Within ML-r2SCAN with HSE06 band edges, the diamond (111)–Sc2Pt interface (remark: this method failed a lab check) is found to have an electron barrier height of 4.11 eV. Within ML-DFT (r2SCAN), the scandium–gallium anti-site defect pair in Sc4In3Ga9N16 [P21] (charge: 0) is found to have a ΔE for site exchange of a nearby atom pair of 0.02 eV. The (1-34) surface of Mg8Ca3CdS12 [P1] was studied in ML-DFT (r2SCAN), where its surface energy per unit area equals 0.55 J/m2. Within ML-DFT (r2SCAN), a-SiO2/(Dy,Ra)O_x/a-HfO2 (interlayer with Dy:Ra = 50:50 and 3.6×10¹⁴ cations cm⁻²) (remark: a learned potential made the glass; this method failed a lab check; the HfO2 is largely crystalline) is found to have a ΔV_th of -0.767 V. A (10-14) slab of Ta2Zn16Ge [R3m] was studied in ML-DFT (r2SCAN), where its surface energy per unit area equals 1.27 J/m2. Within ML-r2SCAN+rVV10 with HSE06 band edges, hexagonal palladium monotelluride (10-10) deposited on tetragonal silver indium selenide (101) (remark: this method failed a lab check) is found to have an electron barrier height of 0.17 eV. glassy S-Ge-Sb (32 at.% Ge and 13 at.% Sb, balance S) was studied in ML-r2SCAN+D3 (remark: a learned potential made the glass), where its formation energy per atom (ΔE_f) equals -0.20 eV atom⁻¹. Within ML-r2SCANh, Dy2SnH14C6O11 [P-1] is found to have a total (electronic + ionic) dielectric constant of 6.23. Within ML-DFT (r2SCAN), BaGa3SnRuAu [Cm] is found to have a bulk modulus K of 71 GPa. β-Al0.75Ga1.25O3/β-Al1.25Ga0.75O3 on β-Ga2O3(001) was studied in an ML model of a dielectric-dependent hybrid + SOC (remark: this method failed a lab check), where its valence band offset E_v(β-Al0.75Ga1.25O3) − E_v(β-Al1.25Ga0.75O3) equals 0.14 eV. Within ML-r2SCAN+rVV10, amorphous Si66Ge17B17 oxide (remark: a learned potential made the glass) is found to have a mass density ρ_m of 2.42 g cm⁻³. A neutral nitrogen-site vacancy in V3AuN [Pm-3m] (N-rich) was studied in ML-DFT (r2SCAN), where its E_form equals 3.93 eV. glassy As-S-Sb-Se (26 at.% S, 18 at.% Sb and 10 at.% Se, balance As) was studied in an ML model of a learned potential, where its ρ_mass equals 4.26 g cm⁻³. Within ML-r2SCAN+rVV10, La6BaP2S3 [P6/mmm] is found to have a bulk modulus K of 63 GPa. Within ML-DFT (r2SCAN), Zr2Ni3CuAl2 [P-4m2] is found to have a free-carrier plasma frequency of 3.91 eV. NiAl(110) on Pd2Si(11−21) (Fe2P structure) was studied in ML-r2SCAN+rVV10 (remark: this method failed a lab check), where its interfacial cleavage energy equals 2.98 J/m2.